Output of a DFT surrogate for real and hypothetical materials (not calculations)

We ran ML-r²SCAN with HSE06's shift on amorphous Zn62La29Sr9 oxide (remark: a learned potential made the glass; this method failed a lab check) and found that its predicted Tauc optical gap is 3.31 eV. We ran ML-r²SCAN on K2SnO3 (potassium stannate) (space group #174) and found that its heat of formation is -1.75 eV atom⁻¹.